Rough figures, taken from calculations and perturbed at random

We ran approximate HSE06 on Si on Hf's site next to Ta on Hf's site in monoclinic HfO2 (space group P21/c) and found that its +2/+1 level, VBM-referenced is -0.23 eV.
We ran approximate HSE06 on substitutional Ta on the Hf site adjacent to one Y atom in place of a host Zr atom in HfZrO4 (space group Pc) (an ordered alloy) (remark: some electrons of Ta_Hf–Y_Zr(-3) may be the host's own; some electrons of Ta_Hf–Y_Zr(-4) may be the host's own) and found that its -3/-4 ionization level above the VBM is 5.34 eV.
We ran approximate HSE06 on Mg on the Si sublattice as a nearest neighbour of P on the C sublattice in 4H-SiC and found that its transition level above valence band (0/-1) is 0.56 eV.
When B on Al's site next to Sc on Al's site in w-AlN is calculated with approximate HSE06, the thermodynamic +1/0 level above the valence band is 0.54 eV.